Estimates, from a fitted model

Recall: the ML-estimated bandgap of GeS0.96O0.04 is 1.5 eV.

One useful number: monoclinic La2GaN3 (C2/c, #15) has an ML-estimated static dielectric constant of 29.1.

ML-estimated formation enthalpy of CdBrI at 300 K: -0.86 eV/atom

Reminder to self: ML-estimated direct bandgap of K2PtN2 = 1.61 eV.